* tetragonal La-Ca-Zn compound LaCa2Zn (P4mm, tetragonal): ML-DFT-r2SCAN ρ_calc 3.5 g/cm^3
* trigonal Ca-La-In-Ag compound Ca9La4In2Ag13 (P-3, trigonal): ML-DFT-r2SCAN Fermi-level density of states 0.69 per eV per atom
* hexagonal yttrium gallium silicide (Y3Ga5Si) (P-62m, hexagonal): ML-DFT-r2SCAN volume 20 Å³ per atom
* tetragonal copper magnesium gallium telluride (CuMg2GaTe4) (I-42m, tetragonal): ML-r²SCAN+rVV10 elastic tensor component C11 60 GPa
* cubic Ga4P3As (P-43m, cubic): ML-r²SCAN+rVV10 and r²SCAN maximum longitudinal piezoelectric voltage coefficient g_33* 15 mV m/N
* orthorhombic Mg-Sm-Pt compound MgSmPt4 (Cmmm, orthorhombic): ML-DFT-r2SCAN v_t 2.1 km s⁻¹
* Rb3FSn4 (Pmmn): ML-r²SCAN shifted to the HSE06 gap photon energy at which the direct absorption coefficient reaches 10 μm⁻¹ 1.6 eV
* tetragonal thallium barium tin telluride (Tl2BaSnTe4) (I-42m, tetragonal): ML-DFT-HSE06 ρ_calc 6.5 g/cm^3